Formula; Space group; Method; Result
Ca3Ni4Ge4 (calcium nickel germanide); Immm; ML-r2SCAN; energy of the lowest plasmon mode 14.5 eV
NiPtF6; R-3; ML-r2SCAN; electron DOS effective mass 8.5 m_e